Rough figures, taken from calculations and perturbed at random

formula, symmetry, system, theory, remark, result
hexagonal La2O3, P-3m1, Ge on La's site next to interstitial O, approximate HSE06, -, ε(2+/1+) − Ev 0.32 eV
monoclinic hafnium(IV) oxide, -, defect pair of sulfur substituting for oxygen and a nitrogen interstitial defect, approximate HSE06, S_O–N_i(+5) can rearrange into a lower defect; S_O–N_i(+5) may not be converged; S_O–N_i(+3) can rearrange into a lower defect; S_O–N_i can rearrange into a lower defect; a level of S_O–N_i may be missing, ε(5+/3+) − Ev 1.12 eV
beta-Ga2O3, C2/m, C on O's site next to Ge on Ga's site, approximate HSE06, the host may rearrange around C_O–Ge_Ga(+7); C_O–Ge_Ga(+7) may not be converged; C_O–Ge_Ga(+5) may not be converged; the host may rearrange around C_O–Ge_Ga(+5), ε(7+/5+) − Ev 1 eV
monoclinic zirconium(IV) oxide, -, defect pair of germanium substituting for zirconium and titanium substituting for zirconium, approximate HSE06, -, ε(1+/0) − Ev 0.52 eV
2H-aluminium nitride, -, defect pair of sulfur substituting for nitrogen and zinc substituting for aluminum, approximate HSE06, -, ε(1+/0) − Ev 0.01 eV
α-quartz GeO2, P3121, F on O's site next to a vacancy of O, approximate HSE06, F_O–v_O(+3) may not be converged, ε(3+/1+) − Ev 2.07 eV
cubic calcium difluoride, -, defect pair of yttrium substituting for calcium and a missing calcium atom, approximate HSE06, -, ε(0/1-) − Ev 1.75 eV
HfZrO4, Pc, "Ta on Hf's site, an ordered alloy", approximate HSE06, -, ε(0/1-) − Ev 5.54 eV
bixbyite In2O3, Ia-3, W on In's site next to interstitial O, approximate HSE06, -, ε(3+/1+) − Ev 1.36 eV
diamond cubic Si, Fd-3m, Sn on Si's site next to interstitial Co, approximate HSE06, at or just beyond a band edge in HSE06, ε(1+/0) − Ev 1.15 eV
h-BN, P63/mmc, C on B's site next to N on B's site, approximate HSE06, -, ε(1+/0) − Ev 2.45 eV
tetragonal SrTiO3, I4/mcm, Al on Ti's site next to Mg on Ti's site, approximate HSE06, "sensitive to the host's soft mode; the perfect host can distort, which the reference lacks", ε(1-/3-) − Ev 0.81 eV